Estimated by a model fitted to DFT

We ran estimated HSE06 on Te migration by the vacancy mechanism in HfO2 (space group Pca21) (polar orthorhombic, on O's site, paired with a vacancy of O, charge 0) and found that its hopping barrier for long-range diffusion is 3.23 eV. We ran estimated HSE06 on I on the As sublattice next to an empty As lattice site in zinc-blende AlAs and found that its charge-neutral pair binding energy is 1.8 eV. We ran ML-estimated HSE06 on the V_O-Cr_i pair in bixbyite In2O3 (space group Ia-3) (remark: shallow levels aren't counted) and found that its thermodynamic +1/0 level above the valence band is 2.52 eV. When Mn at a site normally held by Ga as a nearest neighbour of the Mn-on-Ga substitution in wurtzite GaN (space group P63mc) is calculated with surrogate HSE06, the binding energy of the complex formed via Mn_Ga(-1) + Mn_Ga(0) → Mn_Ga–Mn_Ga(-1) is 0.46 eV. When the Na_Si-F_i pair in α-quartz SiO2 is calculated with ML-estimated HSE06, the E_B (neutral) is 2.49 eV. When a vanadium interstitial paired with a lithium interstitial in diamond cubic Si (space group No. 227) is calculated with ML-HSE06 hybrid DFT, the Eb (Fermi energy at the valence band edge, isolated defects minus complex) is -0.48 eV. When mobile interstitial W, q = +2 in GaSb (space group F-43m) (zinc-blende) is calculated with ML-HSE06, the migration barrier is 1.09 eV. When Cr on the Zr site paired with a Zr vacancy in ZrN (rock-salt) is calculated with ML-r2SCAN, the activation energy for migration is 3.69 eV. When the P interstitial in charge state +3 in Y2O3 (bixbyite) is calculated with ML-r2SCAN, the activation energy for migration is 1.91 eV. When Be on La's site next to C on La's site in A-type La2O3 is calculated with ML-estimated HSE06, the E_B (neutral) is 4.42 eV. When a complex of one Li atom in an interstitial position and As occupying one N site at nearest-neighbour separation in sinoite (Si2N2O) is calculated with estimated HSE06 (remark: shallow levels aren't counted), the +1/-1 level, VBM-referenced is 4.74 eV. We ran ML-estimated HSE06 on a complex of Ga replacing a Hf atom and Li substituting for Hf in HfZrO4 (space group Pc) (an ordered alloy) and found that its fixed-charge binding energy (q = -2) is 0.61 eV. We ran ML-predicted HSE06 on interstitial S in the +2 charge state in ZnSe (space group F-43m) (zinc-blende) and found that its migration barrier is 0.89 eV. When Al occupying one Ga site and N substituting for O on neighbouring sites in beta-Ga2O3 (space group C2/m) is calculated with ML-predicted HSE06, the binding energy (positive if they attract) (Al_Ga(0) + N_O(0) → Al_Ga–N_O(0)) is -0.21 eV. We ran surrogate HSE06 on the Fe_i defect directly beside a single Si vacancy in beta-Si3N4 and found that its binding energy, neutral complex from neutral partners is 6.61 eV. When the Sc_Mo-W_Mo complex in bulk 2H-MoS2 is calculated with ML-HSE06 (remark: shallow levels aren't counted), the ε(-1/-2) measured down from the conduction band edge is 0.83 eV. We ran surrogate HSE06 on the Mn_In-Se_P complex in zinc-blende InP (space group F-43m) and found that its binding energy (positive if they attract) (Mn_In(-1) + Se_P(+1) → Mn_In–Se_P(0)) is 0.59 eV. We ran ML-predicted HSE06 on Y occupying one Zn site immediately neighbouring a single Zn vacancy in wurtzite ZnO (space group P63mc) and found that its binding energy in the neutral charge state is 2.74 eV. When La_C–V_C pair, q = +3 in 4H-SiC is calculated with estimated r2SCAN, the migration barrier is 5.36 eV. When a single H interstitial as a nearest neighbour of an interstitial C atom in zinc-blende CdTe (space group F-43m) is calculated with surrogate HSE06 (remark: shallow levels aren't counted), the transition level below conduction band (+1/0) is 0.03 eV. When Re on Si's site next to a vacancy of Zr in zircon, ZrSiO4 is calculated with surrogate HSE06 (remark: shallow levels aren't counted), the transition level above valence band (-2/-3) is 4.13 eV. We ran surrogate HSE06 on a F_N substitution next to a hydrogen atom at an interstitial site in hexagonal BN (remark: shallow levels aren't counted) and found that its energy of the 0/-1 transition above the valence band top is 4.95 eV. We ran ML-estimated HSE06 on the nearest-neighbour pair of one N atom in place of a host O atom and one N atom in place of a host O atom in rutile SnO2 and found that its pair binding energy at total charge -1 is 0.2 eV. When yttrium migration by the interstitial mechanism in TiO2 (space group I41/amd) (anatase, charge +3) is calculated with surrogate r2SCAN, the migration enthalpy is 1.24 eV. We ran ML-HSE06 on substitutional C on the Se site and a single C atom replacing W side by side in bulk 2H-WSe2 (remark: shallow levels aren't counted) and found that its -1/-2 charge-state transition energy above the VBM is 0.84 eV. When a complex of niobium substituting for zirconium and tin on the zirconium site in monoclinic ZrO2 is calculated with ML-HSE06, the binding energy associated with Nb_Zr(-1) + Sn_Zr(-2) → Nb_Zr–Sn_Zr(-3) is -0.23 eV. We ran ML-predicted HSE06 on Ge on Si's site next to interstitial N in hafnon, HfSiO4 and found that its binding energy (positive if they attract) (Fermi level at the valence band's top) is 0.18 eV. When Br substituting for O immediately neighbouring Zr at a site normally held by Al in alpha-Al2O3 (space group R-3c) is calculated with ML-HSE06 (remark: shallow levels aren't counted), the energy of the +3/+2 transition above the valence band top is 0.01 eV. We ran ML-HSE06 hybrid DFT on a complex of a Be interstitial and a vanadium interstitial in cuprite (Cu2O) and found that its binding energy (p-type limit, EF = Ev, positive means attraction) is -1.56 eV. We ran surrogate HSE06 on a complex of Sb substituting for La and interstitial N at nearest-neighbour separation in rhombohedral perovskite LaAlO3 (remark: shallow levels aren't counted) and found that its ε(+5/+4) − E_V is 0.35 eV. When a nearest-neighbor pair of interstitial O and Te replacing an As atom in zinc-blende GaAs is calculated with ML-HSE06, the Fermi-level-dependent binding energy at the valence band's top is 0.05 eV. We ran ML-r2SCAN on C migration by the interstitial mechanism in YOF (space group R-3m) (rhombohedral, charge 0) and found that its long-range migration barrier is 2.16 eV.